# Surrogate-model predictions for known or invented materials (not simulated directly)

Calculations on RhGe on a Si(001) substrate with ML-DFT (r2SCAN) yield an interfacial energy σ of 0.41 J/m2.

With ML-hybrid DFT (HSE06), we obtain for Cu5TaO6 in No. 15 an estimated bandgap energy of 2.39 eV.

Calculations on the Fe–Cu exchange defect in HfCuFe3 in No. 65 (charge: 0) with ML-DFT (r2SCAN) yield an energy cost of swapping two nearby atoms of 0.21 eV.

Calculations on FeSn2SbO8 in No. 3 (temp. 300 K) with ML-r2SCAN+U yield an isotopically pure lattice thermal conductivity of 19.5 W/(m·K).

Calculations on Cu3Be2B3Te8 in No. 81 with ML-r2SCAN+rVV10 yield a bulk modulus B of 73 GPa.

With ML-hybrid DFT (HSE06), we obtain for Cs2LiInCl6 in Fm-3m an electronic dielectric constant of 2.93.

Calculations on YBi3Se6 in No. 11 with ML-r2SCAN+rVV10 (remark: without LO-TO splitting) yield a top zone-centre optical mode of 197 cm^-1.

Calculations on the (11-20) surface of AlGeSe3 in R-3 with ML-r2SCAN+D4 yield an E_vac − E_VBM of 5.84 eV.

With ML-DFT (r2SCAN), we obtain for glassy Zr63Ta10N27 (remark: a learned potential made the glass) a formation energy of -0.81 eV/atom.

Calculations on Sc3Cu3Ga8 in No. 71 with ML-DFT (r2SCAN) yield an estimated bandgap energy of 0.00 eV.

Calculations on double perovskite Sr2FeSbO6 in No. 14 (temp. 300 K) with ML-r2SCAN+U yield an isotopically pure lattice thermal conductivity of 3.12 W/(m·K).

Calculations on Pm on Cu's site in AgCuCdSiTe4 in I-4 with ML-hybrid DFT (HSE06) (remark: further charges may be stable; 4f levels left out) yield a transition level ε(+/0) measured from the VBM of 0.89 eV.

With ML-hybrid DFT (HSE06), we obtain for Y3Ni6Zn2 in Im-3m an estimated bandgap energy of 0.00 eV.

Calculations on the (001) surface of Ba5Mo4Co in P4/mmm with ML-DFT (r2SCAN) yield a hydrogen adsorption energy calculated with the r²SCAN functional of -0.62 eV.

Calculations on Zn15In10Po4As10Se6S5 in P21/c with ML-DFT (r2SCAN) yield a rigidity modulus of 26.4 GPa.

With ML-hybrid DFT (HSE06), we obtain for Se on Rh's site in Ba2V2Ag3Rh3Se14 in I-42d (remark: further charges may be stable) a transition level ε(+/0) measured from the VBM of 0.47 eV.